Estimated by a model fitted to DFT

Pm-3m Ni3Si(110) on Pbca HfO2(010)
functional: ML-estimated r2SCAN+rVV10
remark: this method failed a lab check: work of separation
ideal work of separation (W_sep): 2.03 J/m^2